Estimated by a model fitted to DFT

Formula  Case  Theory  Migration barrier [eV]
wurtzite GaN  diffusing Cd interstitials with charge +2  ML-predicted r2SCAN  1.05